Q: What does an ML model of a learned potential give for amorphous Si54Mg46 oxynitride with 8% N?
A: The density is 2.64 g cm⁻³.

Q: What does an ML model of a learned potential give for amorphous S0.56Se0.38Sb0.06?
A: The density is 3.12 g cm⁻³.